Machine-learning estimates, not calculations

## monoclinic HfO2 (space group P21/c), Fe on Hf's site next to a vacancy of Hf
ML-estimated HSE06 results
remark: shallow levels aren't counted
transition level above valence band (0/-1): 1.16 eV